Machine-learning estimates, not calculations

{"compound": "AlTi4N3(0001)/zinc monoarsenide (100) junction", "method": "ML-r2SCAN+rVV10", "remark": "this method failed a lab check: work of separation", "work of separation per unit area [J m⁻²]": 3.1}
{"compound": "Pd5B2(100)/SrSn2As2(0001) junction", "method": "ML-r2SCAN+rVV10", "work of separation per unit area [J m⁻²]": 1.79}
{"compound": "HgIn(11-20)/copper disulfide (110) junction", "method": "ML-r2SCAN+rVV10", "work of separation per unit area [J m⁻²]": 1.04}
{"compound": "CaAgP(0001)/bismuth selenide (0001) junction", "method": "ML-r2SCAN+rVV10", "work of separation per unit area [J m⁻²]": 0.69}
{"compound": "cadmium(0001)/platinum dioxide (100) junction", "method": "ML-r2SCAN+rVV10", "remark": "this method failed a lab check: work of separation", "work of separation per unit area [J m⁻²]": 2.42}
{"compound": "Pm-3m Ni3Ge(110) on F-43m AlAs(110)", "method": "ML-r2SCAN+rVV10", "remark": "this method failed a lab check: work of separation", "work of separation per unit area [J m⁻²]": 2.82}
{"compound": "tungsten carbide (11-20)/Ta6S(100) junction", "method": "ML-r2SCAN+rVV10", "work of separation per unit area [J m⁻²]": 4.29}
{"compound": "Mo3Al2C(100)/beryllium(10-10) junction", "method": "ML-r2SCAN+rVV10", "work of separation per unit area [J m⁻²]": 3.64}
{"compound": "palladium(001)/potassium tantalate (110)", "method": "ML-r2SCAN+rVV10", "remark": "this method failed a lab check: a work of adhesion's change between two substrates", "interface separation energy [J m⁻²]": 1.05}
{"compound": "I41/amd Sn(110) on R-3m Bi4Se3(0001)", "method": "ML-r2SCAN+rVV10", "work of separation per unit area [J m⁻²]": 0.52}
{"compound": "ScPt(110)/Sr4As2O(001) junction", "method": "ML-r2SCAN+rVV10", "remark": "this method failed a lab check: work of separation", "work of separation per unit area [J m⁻²]": 1.37}
{"compound": "monoclinic molybdenum ditelluride (001)/tantalum ditelluride (20-1) junction", "method": "ML-r2SCAN+rVV10", "work of separation per unit area [J m⁻²]": 0.36}
{"compound": "P-31m PbSb2O6(10-12) on Cmc21 Ca3Ti2O7(100)", "method": "ML-r2SCAN+rVV10", "work of separation per unit area [J m⁻²]": 1.31}
{"compound": "Fm-3m ScSe(100) on Pm-3m KMgH3(110)", "method": "ML-r2SCAN+rVV10", "remark": "this method failed a lab check: work of separation", "work of separation per unit area [J m⁻²]": 0.96}
{"compound": "orthorhombic bismuth vanadate (010)/ZnPtF6(01-12) junction", "method": "ML-r2SCAN+rVV10", "work of separation per unit area [J m⁻²]": 0.76}
{"compound": "Pm-3m ZrRh3(110) on P4/mmm CuAu(110)", "method": "ML-r2SCAN+rVV10", "work of separation per unit area [J m⁻²]": 3.41}
{"compound": "Zr(0001) on TiAl-ended Ti3AlN(111) (antiperovskite structure)", "method": "ML-r2SCAN+rVV10", "remark": "this method has passed no lab check, and failed one on pairs that react", "interface separation energy [J m⁻²]": 3.86}
{"compound": "silver(100)/calcium monophosphide (10-10) junction", "method": "ML-r2SCAN+rVV10", "remark": "this method failed a lab check: work of separation", "work of separation per unit area [J m⁻²]": 1.56}
{"compound": "titanium monosilicide (210)/iron diphosphide (010) junction", "method": "ML-r2SCAN+rVV10", "remark": "this method failed a lab check: work of separation", "work of separation per unit area [J m⁻²]": 2.53}
{"compound": "TiTc(110)/zinc metasilicate (110) junction", "method": "ML-r2SCAN+rVV10", "remark": "this method failed a lab check: work of separation", "work of separation per unit area [J m⁻²]": 2.05}
{"compound": "Si2CN4(100)/HgCdO2(100) junction", "method": "ML-r2SCAN+rVV10", "work of separation per unit area [J m⁻²]": 1.27}
{"compound": "Pbam Bi2Al4O9(001) on P-4m2 AlInP2(001) [zincblende (100)]", "method": "ML-r2SCAN+rVV10", "work of separation per unit area [J m⁻²]": 0.95}
{"compound": "lutetium niobate (110)/AgCd2GaS4(100) junction", "method": "ML-r2SCAN+rVV10", "work of separation per unit area [J m⁻²]": 0.91}
{"compound": "trimolybdenum silicide (100)/sodium chloride (100) junction", "method": "ML-r2SCAN+rVV10", "remark": "this method failed a lab check: work of separation", "work of separation per unit area [J m⁻²]": 0.62}
{"compound": "FeNi3(110)/strontium nitride bromide (10-14) junction", "method": "ML-r2SCAN+rVV10", "remark": "this method failed a lab check: work of separation", "work of separation per unit area [J m⁻²]": 1.15}
{"compound": "Ru2Si(010)/yttrium tetraboride (100) junction", "method": "ML-r2SCAN+rVV10", "work of separation per unit area [J m⁻²]": 2.99}
{"compound": "Ni2In3(0001)/hexagonal cadmium selenide (0001)A junction", "method": "ML-r2SCAN+rVV10", "remark": "this method failed a lab check: work of separation", "work of separation per unit area [J m⁻²]": 1.55}
{"compound": "nickel nitride (0001)/SrZn2P2(0001) junction", "method": "ML-r2SCAN+rVV10", "remark": "this method failed a lab check: work of separation", "work of separation per unit area [J m⁻²]": 2.43}
{"compound": "P6/mmm ScB2(10-11) on P63/mmc Sc2O2S(0001)", "method": "ML-r2SCAN+rVV10", "remark": "this method failed a lab check: work of separation", "work of separation per unit area [J m⁻²]": 1.18}
{"compound": "vanadium diboride (10-11)/niobium diboride (11-20) junction", "method": "ML-r2SCAN+rVV10", "work of separation per unit area [J m⁻²]": 3.55}
{"compound": "P4/mbm Mo3B2(110) on Fd-3m LaNi2(110)", "method": "ML-r2SCAN+rVV10", "work of separation per unit area [J m⁻²]": 4.01}
{"compound": "Nb3Se4(10-10)/zirconium oxysulfide (110) junction", "method": "ML-r2SCAN+rVV10", "remark": "this method failed a lab check: work of separation", "work of separation per unit area [J m⁻²]": 1.09}